Estimates, from a fitted model

ML-estimated shear modulus [GPa]:
As5Zr6: 68
Cs3Ga2O6Rb3: 14.3
AgCl3Na2: 12.6
H3Li5Te: 25.9
Zr2.9Hf0.1Rh5: 62
Au2Hf: 48.3
EuF20Li6Sn3: 25.8
CaF3Li (space group Pm-3m): 44.7
CaHgO2: 22.1
Fe0.7Ni0.3SiO3: 56
HfTa2: 44.4
Co0.2Fe0.8Sn: 49.2
Fe1.3Ga0.7O3: 75
Y0.6Gd1.4O3: 61
Nd2CoRu0.8Ti0.2O6: 56
Bi2K2O14TiZr4: 55
AuMn2Si2 (space group Cmmm): 67
Al2CO0.8S0.2: 98
Be2GeS4: 38.1
CEu3O6: 47.4
Sr0.05Ca1.95Si: 23.5
Br2O5: 11.4
GdTeH (space group P4/nmm): 44.4
NbSi: 114